Machine-learning estimates, not calculations

When a nearest-neighbor Y_Si–Mg_Si pair in beta-N4Si3 is calculated with surrogate hybrid DFT (HSE06) (remark: shallow levels aren't counted), the E_c − ε(1+/0) is 5.42 eV. We ran surrogate hybrid DFT (HSE06) on a nearest-neighbor Be_i–Mg_Hf pair in baddeleyite-type HfO2 (remark: shallow levels aren't counted) and found that its E_c − ε(2+/0) is 5.02 eV.